# A fitted model's guesses for known or invented materials

When trigonal AgTa(PO4)2 (P-3m1) is calculated with ML-r2SCAN meta-GGA, the electron effective mass along the c axis is 4.3 mₑ.
When tetragonal strontium nitride fluoride (I4_1/amd) is calculated with ML-r2SCAN meta-GGA, the electron effective mass along the c axis is 0.37 mₑ.
When tetragonal Na3Cr(O2)4 (I-42m) is calculated with ML-r2SCAN meta-GGA, the electron effective mass along the c axis is 10.3 mₑ.
We ran ML-r²SCAN+U on CdInMoF6 (R32) and found that its electron effective mass along the c axis is 0.73 mₑ.
When RbMgBiCl6 (Cm) is calculated with ML-r²SCAN+U+rVV10, the electron effective mass along the c axis is 2.27 mₑ.
We ran ML-r2SCAN meta-GGA on UO2(SeO4) (Pca21) and found that its electron effective mass along the c axis is 27.2 mₑ.
We ran ML-r2SCAN meta-GGA on LaAl7O12 (R-3) and found that its electron effective mass along the c axis is 5.1 mₑ.
When SrCa3Mg4Si2Ge2 (C2/c) is calculated with ML-r2SCAN meta-GGA, the electron effective mass along the c axis is 0.63 mₑ.